Surrogate-model predictions

Q: What does estimated r2SCAN+rVV10 give for hexagonal Zr₅Si₃(101̄0)/cubic GaP(100) (remark: this method failed a lab check: work of separation)?
A: The interfacial work of separation is 3.11 J/m2.